Output of a DFT surrogate for possibly hypothetical materials (not calculations):

Crystal & Functional & Remark & Gravimetric density [g/cm^3] \\
\hline
amorphous Ge30Ag11Te43S16 & ML-r2SCAN+rVV10 & a learned potential made the glass & 5.39 \\
amorphous Si6Ge3Se91 & ML-r2SCAN+rVV10 & a learned potential made the glass & 4.04 \\
non-crystalline Al32Ca61W7 & ML-r2SCAN meta-GGA & a learned potential made the glass & 2.31 \\
Sb42Se38Te20 glass & ML-r2SCAN+rVV10 & a learned potential made the glass & 5.47 \\
amorphous Sn54La32Ti14 oxide & ML-r2SCAN+rVV10 & a learned potential made the glass & 6.12 \\
amorphous Ge19Si22Ga50Se9 & ML-r2SCAN+rVV10 & a learned potential made the glass & 4.88 \\
Ge40Se49Te11 glass & ML-r2SCAN+rVV10 & a learned potential made the glass & 4.64 \\
amorphous Si79Al14Zr7 oxynitride with 66% N & ML-r2SCAN+rVV10 & a learned potential made the glass & 3.13 \\